Machine-learning estimates, not calculations

We ran ML-r2SCAN+rVV10 on a film of TaB2(0001) on ThTe(110) and found that its work of separation is 3 J/m².

When a film of IrO2(110) on YAg(111) is calculated with ML-r2SCAN+rVV10, the work of separation is 4.3 J/m².